Machine-learning estimates, not calculations

Compound; Space group; System; Functional; Remark; Result
wurtzite ZnO; P63mc; nearest-neighbour configuration of the Zn_i defect and C substituting for O; ML-HSE06; -; pair binding energy at total charge +1 2.03 eV
ZB gallium(III) arsenide; -; pair made of the chromium interstitial and the vanadium interstitial; ML-predicted DFT-HSE06; -; Eb for p-type limit, EF = Ev (positive if bound) -0.25 eV
polar orthorhombic HfO2; -; As on Hf's site next to interstitial Ni; estimated HSE06; -; binding energy for E_F pinned at the conduction band's bottom 0.72 eV
silicon; -; nearest-neighbor pair of a sodium interstitial and substitutional selenium on the silicon sublattice; ML-estimated HSE06; -; binding energy, neutral complex from neutral partners 0.57 eV
α-GaN; -; nearest-neighbor pair of hafnium substituting for gallium and barium on the gallium site; ML-estimated HSE06; -; binding energy (positive if they attract) (between neutral defects) 2.8 eV
alpha-quartz SiO2; -; As on Si's site next to Nb on Si's site; ML-HSE06; shallow levels aren't counted; transition level above valence band (0/-1) 5.69 eV
HfSiO4; I41/amd; F at a site normally held by O and one Na atom in an interstitial position on neighbouring sites; ML-predicted HSE06; shallow levels aren't counted; transition level above valence band (0/-2) 6.53 eV
β-Si3N4; -; nearest-neighbour pair of Zr at a site normally held by Si and Sn occupying one Si site; estimated HSE06; -; association energy for Sn_Si(-2) + Zr_Si(0) → Sn_Si–Zr_Si(-2) 0.48 eV
α-Al2O3; -; single Si atom replacing Al directly beside substitutional Se on the O site; surrogate HSE06; shallow levels aren't counted; transition level for -1/-2 relative to the VBM 7.68 eV
HfZrO4; Pc; substitutional As on the Zr site adjacent to the Sc_Hf substitutional defect, an ordered alloy; ML-estimated HSE06; -; binding energy with pair and constituents neutral 3.37 eV
β-Ga2O3; -; C on O's site next to Y on Ga's site; surrogate HSE06; shallow levels aren't counted; location of ε(0/-1) above the valence band edge 3.68 eV
crystalline InGaZnO4, with Ga and Zn ordered in rows; -; Mg occupying one Zn site directly beside Te substituting for O; ML-estimated HSE06; shallow levels aren't counted; +4/+2 level, VBM-referenced 0.43 eV
zinc-blende GaP; -; complex of a P vacancy and interstitial Mn; ML-predicted HSE06; shallow levels aren't counted; distance of the -1/-2 level below the conduction band 0.34 eV
CdTe; F-43m; B migration by the interstitial mechanism, zinc-blende, charge -1; ML-estimated r2SCAN; -; kinetic barrier to long-range diffusion 0.77 eV
wurtzite BeO; P63mc; Mg_Be-Cl_i complex; estimated HSE06; -; binding energy (positive if they attract) (Mg_Be(-2) + Cl_i(-1) → Mg_Be–Cl_i(-3)) 1.01 eV
c-BAs; -; complex of a Nb atom occupying a B site and a Fe_i interstitial; surrogate HSE06; -; binding energy (positive if they attract) (between neutral defects) 0.62 eV
4H-SiC; -; 1NN complex of interstitial N with Mg at a site normally held by Si; ML-HSE06; -; E_B (neutral) 2.4 eV
2H-MoS2; P63/mmc; nearest-neighbor pair of a F atom at an interstitial site and a Si atom occupying a Mo site; ML-HSE06; shallow levels aren't counted; -2/-3 level, VBM-referenced 1.24 eV
orthorhombic Si2N2O; -; substitutional P on the Si sublattice next to a Ti_Si substitution; ML-predicted HSE06; shallow levels aren't counted; energy of the +1/0 transition above the valence band top 3.51 eV
monoclinic ZrO2; -; nearest-neighbour pair of Ba on the Zr sublattice and Y at a site normally held by Zr; ML-estimated HSE06; -; binding energy (Fermi level at mid-gap) -0.25 eV
cassiterite (SnO2); -; empty Sn lattice site in the first coordination shell of a single Sc atom replacing Sn; ML-predicted HSE06; shallow levels aren't counted; -3/-4 ionization level above the VBM 2.64 eV
rhombohedral LaAlO3; -; interstitially diffusing Sb with charge +3; ML-estimated r2SCAN; -; migration barrier 1.74 eV
WS2; P63/mmc; Cr atom at an interstitial site with charge +1, bulk 2H; surrogate r2SCAN; -; migration enthalpy 1.03 eV
wurtzite AlN; -; nearest-neighbor pair of interstitial potassium and scandium in place of one aluminum atom; estimated HSE06; shallow levels aren't counted; E(+1/-1) − E_VBM 5.24 eV